# Learned estimates of DFT results for possibly hypothetical materials (not simulated directly)

We ran ML-HSE06 on Ba2Se4Ti in P21/m, monoclinic and found that its index of refraction is 2.3.
When Al2Cd3O12Si3 in Ia-3d, cubic is calculated with ML-r2SCAN, of the electrons alone, at long wavelengths, the index of refraction is 1.8.
We ran ML-HSE06 on BaHo2S4 in Pnma and found that its index of refraction is 2.3.
We ran ML-r2SCAN+U and HSE06 on Ni2O4Si in R-3, rhombohedral and found that its index of refraction is 1.9.
When F6MgW in R-3, rhombohedral is calculated with ML-HSE06, the index of refraction is 1.47.
When La2N2Se in C2/c, monoclinic is calculated with ML-r2SCAN, the index of refraction is 3.0.
When Ba2Bi2Sr in Cmc21, orthorhombic is calculated with ML-r2SCAN and r2SCAN+rVV10, the index of refraction is 2.9.
We ran ML-HSE06 on In2S4Te in I4/m, tetragonal and found that its index of refraction is 2.6.
We ran ML-HSE06 on CsF2H in R3c, rhombohedral and found that its index of refraction is 1.40.
We ran ML-HSE06 on As16Hg3Mg4P6 in C2/m, monoclinic and found that its index of refraction is 3.3.
When Au3KTe2 in P-3m1, trigonal is calculated with ML-HSE06, the index of refraction is 2.9.
We ran ML-HSE06 on Rb2ZrSe3 in Cmcm and found that its index of refraction is 2.1.
When MgO32Sr7W8 in P1, triclinic is calculated with ML-B3LYP, of the electrons alone, at long wavelengths, the index of refraction is 1.8.
When NaCaGaN2 in P21/c is calculated with ML-r2SCANh, of the electrons alone, at long wavelengths, the index of refraction is 2.2.
We ran ML-r2SCAN and r2SCAN+rVV10 on Ba(OH)2 in P-3m1 and found that its index of refraction is 1.7.
When BCF2NSr3 in Pnma, orthorhombic is calculated with ML-r2SCAN, the index of refraction is 2.0.
When Ca2Sc2CN2 in R-3m is calculated with ML-PBEsol, of the electrons alone, at long wavelengths, the index of refraction is 3.1.
When Al12BaO19 in P63/mmc, hexagonal is calculated with ML-HSE06, the index of refraction is 1.7.
When HfN3P in C2/c, monoclinic is calculated with ML-HSE06, the index of refraction is 2.4.
We ran ML-r2SCAN on Al6Ba2O11 in Pnnm, orthorhombic and found that its index of refraction is 1.7.
When CaK3Ni4O24Te4 in C2/m, monoclinic is calculated with ML-HSE06, the index of refraction is 2.0.
When Ba3NaS6Ta in R-3c, rhombohedral is calculated with ML-r2SCAN and r2SCAN+rVV10, the index of refraction is 2.5.
We ran ML-r2SCAN+U, of the electrons alone, at long wavelengths on As2O7Sn in Pa-3, cubic and found that its index of refraction is 1.7.
We ran ML-r2SCAN+U and HSE06 on GaH4Sn in I41md, tetragonal and found that its index of refraction is 2.5.